## Pd with Ba in solid solution (500 K)
ML-r²SCAN results
ΔG_seg at grain boundaries: -1.47 eV

## Cu with Se in solid solution (700 K)
ML-r²SCAN results
ΔG_seg at grain boundaries: -0.80 eV

## Co with N in solid solution (800 K)
ML-r²SCAN results
ΔG_seg at grain boundaries: -0.59 eV

## Zn in Co at 500 K
ML-r²SCAN results
ΔG_seg at grain boundaries: -0.16 eV